Surrogate-model predictions

Compound	Space group	Case	Functional	Result
bixbyite In2O3	Ia-3	1NN complex of the N_i defect with Ca occupying one In site	surrogate HSE06	binding energy of the complex formed via Ca_In(-1) + N_i(+2) → Ca_In–N_i(+1) 1.41 eV
α-Al2O3	-	Be on Al's site next to Si on Al's site	surrogate HSE06	pair binding energy for a Fermi level at mid-gap 0.64 eV